Surrogate-model predictions

## silver(111)/palladium diselenide (001) interface
ML-predicted r2SCAN+rVV10 results
remark: this method failed a lab check: work of separation
work per unit area to separate the interface into two free surfaces: 0.94 J m⁻²